Machine-learning estimates for possibly hypothetical materials (not first-principles results):

trigonal SiO2(10-11) with a V2AlC(0001) overlayer, fit 3 by ML-r2SCAN+rVV10 (remark: this method failed a lab check) -> separation work 3.0 J/m2